Estimates from a network trained on simulations (not first-principles results):

ML-r2SCAN gives a neutral Ta vacancy in TaNi2B (space group P21/c) (Ta-rich) a defect formation enthalpy ΔH_f of 3.57 eV.
ML-r2SCAN+rVV10 predicts that amorphous Sn-In-Al-O (cation ratio Sn:In:Al = 61:32:7) (remark: a learned potential made the glass) has a mass per unit volume of 6.52 g cm⁻³.
ML-r2SCAN gives BAs(110) covered by NbAl3 a specific interfacial energy of 1.56 J/m^2.
ML-r2SCAN+rVV10 predicts that amorphous In-Si-Sn-W-O (cation ratio In:Si:Sn:W = 72:14:9:5) (remark: a learned potential made the glass) has an elastic modulus of 99 GPa.
ML-r2SCAN+rVV10 with HSE06 band edges gives the tetragonal PtS(100)/rhombohedral Bi2Se3(0001) heterointerface a valence band offset E_v(PtS) − E_v(Bi2Se3) of 0.58 eV.
ML-r2SCAN gives a neutral missing O atom (V(O)) in Dy2SiSn2O9 (space group P6/mmm, no. 191) (μ_O at the O-rich limit) a defect formation enthalpy ΔH_f of 4.16 eV.
an ML model of a dielectric-dependent hybrid + spin-orbit coupling gives La0.5Bi0.5Al0.75Sc0.25O3/BiAlO3 on NaTa0.25Nb0.75O3(001) (remark: this method failed a lab check) a conduction band offset E_c(BiAlO3) − E_c(La0.5Bi0.5Al0.75Sc0.25O3) of -0.96 eV.
an ML model of a learned potential gives amorphous Mg-Si-Al-O (cation ratio Mg:Si:Al = 59:28:13) a density (d) of 2.78 g cm⁻³.
ML-PBEsol gives Co7Pt (space group Fm-3m, no. 225) an intrinsic resistivity at 300 K of 4.31 micro-ohm cm.
ML-r2SCAN predicts that BaYCuO3 (space group Pbcm) has an estimated bandgap energy of 2.70 eV.
ML-r2SCAN gives Au3Mo on a-HfO2 (remark: a learned potential made the glass; this method failed a lab check) an effective workfunction Φ_eff of 4.59 eV.
ML-r2SCAN with HSE06 band edges gives AlSb(110) covered by ScSn2 (remark: this method failed a lab check) a Schottky barrier Φ_n of 0.76 eV.